{"compound": "tetragonal GeNbRh", "space_group": "P4/nmm", "method": "ML-r²SCAN", "wavelength of the dip in R(λ) [nm]": 486}
{"compound": "tetragonal CuF7Rb3", "space_group": "P4/mbm", "method": "ML-r²SCAN", "wavelength of the dip in R(λ) [nm]": 513}
{"compound": "tetragonal AlRu2Ti", "space_group": "P4/mmm", "method": "ML-r²SCAN", "wavelength of the dip in R(λ) [nm]": 655}
{"compound": "TaTe3", "space_group": "Cmcm", "method": "ML-r2SCAN+rVV10", "wavelength of the dip in R(λ) [nm]": 545}
{"compound": "Ag8Fe", "space_group": "P4/n", "method": "ML-r²SCAN", "wavelength of the dip in R(λ) [nm]": 523}
{"compound": "Pr4NiInGa2", "space_group": "R-3m", "method": "ML-r²SCAN", "wavelength of the dip in R(λ) [nm]": 630}
{"compound": "cubic AuGaPtZn", "space_group": "F-43m", "method": "ML-r²SCAN", "wavelength of the dip in R(λ) [nm]": 494}
{"compound": "tetragonal Cd4Ir3Ti4Zr3", "space_group": "P4/mmm", "method": "ML-r²SCAN", "wavelength of the dip in R(λ) [nm]": 420}
{"compound": "cubic NSr6Y2", "space_group": "Fm-3m", "method": "ML-r²SCAN", "wavelength of the dip in R(λ) [nm]": 496}
{"compound": "hexagonal BaCu6Sr2", "space_group": "P6/mmm", "method": "ML-r²SCAN", "wavelength of the dip in R(λ) [nm]": 501}
{"compound": "tetragonal LaPt4Y3", "space_group": "P4/mmm", "method": "ML-r²SCAN", "wavelength of the dip in R(λ) [nm]": 495}
{"compound": "tetragonal Ir2SrY2", "space_group": "P4/mbm", "method": "ML-r²SCAN", "wavelength of the dip in R(λ) [nm]": 486}
{"compound": "tetragonal FeHfPt2Sr", "space_group": "I-4m2", "method": "ML-r²SCAN", "wavelength of the dip in R(λ) [nm]": 502}
{"compound": "orthorhombic BaLaNiPd", "space_group": "Pmmn", "method": "ML-r2SCAN+rVV10", "wavelength of the dip in R(λ) [nm]": 489}
{"compound": "Sc4RuCu3", "space_group": "R-3m", "method": "ML-r²SCAN", "wavelength of the dip in R(λ) [nm]": 450}
{"compound": "cubic Fe2InSi", "space_group": "Pm-3m", "method": "ML-r²SCAN", "wavelength of the dip in R(λ) [nm]": 433}
{"compound": "tetragonal FeIrPdTi", "space_group": "P422", "method": "ML-r²SCAN", "wavelength of the dip in R(λ) [nm]": 505}
{"compound": "orthorhombic PdSn2Sr", "space_group": "Cmcm", "method": "ML-r²SCAN", "wavelength of the dip in R(λ) [nm]": 586}
{"compound": "orthorhombic AlBa3Ir", "space_group": "Cmmm", "method": "ML-r²SCAN", "wavelength of the dip in R(λ) [nm]": 479}
{"compound": "orthorhombic BiSc4Te3", "space_group": "Cmmm", "method": "ML-r2SCAN+rVV10", "wavelength of the dip in R(λ) [nm]": 581}
{"compound": "orthorhombic ordered TaW0.25Mo0.75", "space_group": "Pmmm", "method": "ML-r²SCAN", "wavelength of the dip in R(λ) [nm]": 477}
{"compound": "cubic CoGeTeTi", "space_group": "F-43m", "method": "ML-r²SCAN", "wavelength of the dip in R(λ) [nm]": 489}
{"compound": "monoclinic Co8Ir4NiPt2Zr3", "space_group": "P2/c", "method": "ML-r²SCAN", "wavelength of the dip in R(λ) [nm]": 518}
{"compound": "Hf2TiZnN", "space_group": "P4/mmm", "method": "ML-r²SCAN", "wavelength of the dip in R(λ) [nm]": 630}